Rough figures, taken from calculations and perturbed at random

m-HfO2, first-neighbour pair formed by the Si-on-Hf substitution and Y occupying one Hf site
functional: approximate HSE06
remark: the host may rearrange around Si_Hf–Y_Hf(+1)
energy of the +1/0 transition above the valence band top: 0.36 eV

quartz (SiO2) (space group P3221), complex of Zr substituting for Si and N at a site normally held by O at nearest-neighbour separation
functional: approximate HSE06
transition level for 0/-1 relative to the VBM: 3.81 eV

monoclinic ZrO2 (space group P21/c), Si on Zr's site next to a vacancy of O
functional: approximate HSE06
transition level above valence band (+2/0): 3.96 eV

germanium, N_Ge-V_Ge complex
functional: approximate HSE06
energy of the -2/-3 transition above the valence band top: 0.45 eV

β-Si3N4, single Mg atom replacing Si in the first coordination shell of Mg occupying one Si site
functional: approximate HSE06
-2/-3 thermodynamic level (from VBM): 2.04 eV

wurtzite GaN (space group P63mc), Ca on the Ga site next to a Zn atom occupying a Ga site
functional: approximate HSE06
remark: the host may rearrange around Ca_Ga–Zn_Ga(+1)
ε(+1/-1) − E_V: 0.89 eV

Hf0.5Zr0.5O2 in hafnia's polar orthorhombic form, with Hf and Zr in alternate (001) planes, single Al atom replacing Hf and a single N atom replacing O side by side
functional: approximate HSE06
remark: Al_Hf–N_O(+4) has rearranged away from the named sites
transition level above valence band (+4/+3): 1.27 eV

4H-SiC, C monovacancy immediately neighbouring P occupying one C site
functional: approximate HSE06
location of ε(+1/-1) above the valence band edge: 2.55 eV

bulk 2H-WS2, N-on-S substitution adjacent to substitutional Nb on the W site
functional: approximate HSE06
-1/-2 thermodynamic level (from VBM): 1.23 eV

wurtzite AlN, one Mg atom in place of a host Al atom and Ge at a site normally held by Al side by side
functional: approximate HSE06
ε(+1/0) above the valence band maximum: 0.62 eV

α-Al2O3, Ca_Al-V_O complex
functional: approximate HSE06
thermodynamic +2/+1 level above the valence band: -0.27 eV

rock-salt MgO, F substituting for O paired with an O vacancy
functional: approximate HSE06
remark: at or just beyond a band edge in HSE06
energy of the +1/0 transition above the valence band top: 6.37 eV